ML estimates (not calculations)

According to ML-G0W0 with spin-orbit coupling, Mg5PdCd4Sn10P20 (space group I-4) has a predicted E_g of 0.77 eV.